Estimated by a model fitted to DFT

bixbyite In2O3 (Ia-3), Be on In's site next to interstitial F
functional: ML-hybrid DFT (HSE06)
Eb (positive means attraction) for Be_In[0] + F_i[0] -> (Be_In–F_i)[0]: 0.97 eV

w-AlN, magnesium–indium complex (Mg_Al–In_Al)
functional: ML-hybrid DFT (HSE06)
Eb (positive means attraction) for In_Al[0] + Mg_Al[1-] -> (In_Al–Mg_Al)[1-]: -0.05 eV

HfO2 (Pca2_1), Se_i diffusion, polar orthorhombic, q = +2
functional: surrogate DFT (r2SCAN)
migration barrier: 1.43 eV

4H-SiC, oxygen–chlorine complex (O_i–Cl_Si)
functional: ML-hybrid DFT (HSE06)
Eb (positive means attraction) for Cl_Si[0] + O_i[2-] -> (Cl_Si–O_i)[2-]: 1.96 eV

alpha-GaN, chlorine–beryllium complex (Cl_i–Be_Ga)
functional: estimated hybrid DFT (HSE06)
Eb (positive means attraction) for Be_Ga[0] + Cl_i[1+] -> (Be_Ga–Cl_i)[1+]: 1.46 eV

beta-Si3N4, chromium–phosphorus complex (Cr_i–P_Si)
functional: ML-predicted hybrid DFT (HSE06)
Eb (positive means attraction) for P_Si[1-] + Cr_i[1-] -> (P_Si–Cr_i)[2-]: 2.64 eV

theta-Al2O3, nitrogen–silver complex (N_O–Ag_Al)
functional: ML-predicted hybrid DFT (HSE06)
remark: shallow levels aren't counted
ε(1+/0) − Ev: 1.83 eV

monoclinic ZrO2 (P21/c), Li on Zr's site next to interstitial N
functional: estimated hybrid DFT (HSE06)
remark: shallow levels aren't counted
ε(4-/5-) − Ev: 4.41 eV

wurtzite ZnO (P6_3mc), yttrium–gallium complex (Y_Zn–Ga_Zn)
functional: ML-predicted hybrid DFT (HSE06)
Eb (positive means attraction) for neutral defects: -0.43 eV

Ga2O3 (C2/m), Al_i diffusion, β-phase, q = +1
functional: estimated DFT (r2SCAN)
migration barrier: 1.02 eV

diamond (C), chlorine–sulfur complex (Cl_i–S_C)
functional: ML-predicted hybrid DFT (HSE06)
remark: shallow levels aren't counted
ε(3+/2+) − Ev: 0.18 eV

3C-GaP, oxygen–oxygen complex (O_i–O_P)
functional: estimated hybrid DFT (HSE06)
remark: shallow levels aren't counted
Ec − ε(1+/1-): 0.85 eV

rock-salt MgO, complex formed by a vanadium interstitial defect and lutetium incorporated on the magnesium sublattice
functional: ML-estimated hybrid DFT (HSE06)
remark: shallow levels aren't counted
Ec − ε(4+/3+): 4.79 eV